Calculated results with some random noise added

| crystal | symmetry | system | theory | remark | E_bind ((La_Hf-Ta_Hf)•• from La_Hf• + Ta_Hf•, isolated defects minus complex) [eV] |
|---|---|---|---|---|---|
| polar orthorhombic hafnium oxide | Pca2₁, orthorhombic | tantalum–lanthanum complex (Ta_Hf–La_Hf) | approximate hybrid DFT (HSE06) | the host may rearrange around La_Hf–Ta_Hf(+2); the host may rearrange around La_Hf(+1) | -0.29 |